Estimates from a network trained on simulations for real and hypothetical materials (not calculations).

| crystal | space group | functional | predicted bandgap [eV] |
|---|---|---|---|
| RhCuAg2Cl6 | P1 | ML-r²SCAN+rVV10 | 1.02 |